# Neural-network predictions (not calculations)

[ML-DFT (PBEsol)] LaNb2Mo6Ir2Rh10 (C2/m, monoclinic): shear modulus G = 119 GPa